ML estimates:

Calculations on the β-Al₀.₅In₀.₂₅Ga₁.₂₅O₃/β-Al₁.₅In₀.₅O₃ interface, pseudomorphic on β-AlGaO₃(2̄01) with an ML model of a dielectric-dependent hybrid + spin-orbit coupling (remark: this method failed a lab check) yield an Ev(β-Al₀.₅In₀.₂₅Ga₁.₂₅O₃) - Ev(β-Al₁.₅In₀.₅O₃) of 0.19 eV.